Estimates, from a fitted model

Table. ML-estimated stiffness coefficient C44 [GPa].
KCaF3 (potassium calcium fluoride): 21
GdNi3Sn: 51
SiAg: 41
Dy2Zr2O7: 90
Mo0.3O0.7Te2: 13
Pb0.996O0.0098S0.9662I0.028: 20
Co2CuSb: 90
Ni0.15Cu0.85: 70
CaNaBr3: 9
LuCo2B2C [I4/mmm]: 60
LaPt4Mn: 72
hexagonal Cr0.6Fe2.38Au [P63/mmc]: 90
Pd0.9Tl0.1: 74
Pd0.94Pt0.06: 76
Ho3Ti2Nb20: 25
MoTa0.2Nb0.8V: 46
GeF2Br2: 4.7
Fe3Ga2(GeO4)3 [Ia-3d]: 75
Y0.42Mo0.58: 37
NaGaS2: 21
EuCoAl: 33
Er3MgTa5Pb3O21: 71
Y0.3Ga0.7B4: 160
NbH3F8: 7.0
PrSi3 [Pm-3m]: 55
Mg0.91Fe0.09O: 130
TbBrO: 17
K2PdBr6 (potassium hexabromopalladate(IV)): 9
TlCuF3: 24
cubic RbSrF3 (rubidium strontium fluoride) [Pm-3m]: 16
ErAsO4: 65
Rb2AgBiBr6: 7.7